# Machine-learning estimates for materials that may not exist

We ran ML-HSE on Hg2Co3O8 [P-1] and found that its electronic contribution to the dielectric constant is 7.59.

We ran an ML model of a dielectric-dependent hybrid + spin-orbit coupling on β-AlIn0.25Ga0.75O3/β-Al0.75In0.5Ga0.75O3 on β-AlIn0.25Ga0.75O3(001) (remark: this method failed a lab check) and found that its CBM of β-Al0.75In0.5Ga0.75O3 relative to β-AlIn0.25Ga0.75O3 is -0.51 eV.

When the (001) surface of Mg4Ti2BiIr [I4/mmm] is calculated with ML-r²SCAN, the work function φ is 3.36 eV.

We ran ML-r²SCAN on AlCa3Ga2Nd3O12 [R-3] and found that its ΔEf is -3.14 eV per atom.

We ran ML-r2SCAN+rVV10 on bcc Li (110) grown on orthorhombic SnS (100) (remark: this method failed a lab check) and found that its work of separation W_sep is 1.23 J/m^2.

We ran ML-r²SCAN on Mg3Co15Pd2Se12S8 [P-43m] (remark: without LO-TO splitting) and found that its highest phonon wavenumber at q = 0 (without LO–TO splitting) is 382 cm^-1.

When RuCu3Si8P12 [P1] is calculated with ML-r²SCAN, the ΔEf is -0.23 eV per atom.

When the (100) surface of S2SnTm4 [Cmcm] is calculated with ML-r2SCAN+rVV10, the work function φ is 3.22 eV.

When Sb on Ge's site in GeS [Pnma] is calculated with ML-r2SCAN+rVV10 with HSE06 band edges (remark: further charges may be stable), the (0/1+) charge transition level above the VBM is 1.39 eV.

We ran ML-r²SCAN on the (001) surface of TaAl3Mo3N7O [P21] and found that its work function φ is 4.29 eV.

When TiAl3 on H-terminated diamond(001) is calculated with ML-r²SCAN, the energy per unit interface area is 1.87 J/m^2.

We ran ML-r²SCAN on largely disordered Zr3Ag/a-Al2O3, with 4.5 O/nm² at the interface (remark: a learned potential made the glass; this method failed a lab check) and found that its effective metal work function is 3.63 eV.

When HfRb2Se3 [C2/c] is calculated with ML-r2SCAN+rVV10, the effective hole mass is 0.92 m_e.

When a S-on-Mg antisite in Mg5S4Se [R3m] is calculated with ML-DD-RSH-CAM (remark: further charges may be stable), the (1−/0) charge transition level above the VBM is 2.61 eV.

We ran ML-r²SCAN on Au4Pd2Sr5 [P2/m] and found that its predicted electronic band gap is 0.00 eV.

When Ta2Se3 [P6322] is calculated with ML-r²SCAN, the rigidity modulus is 65 GPa.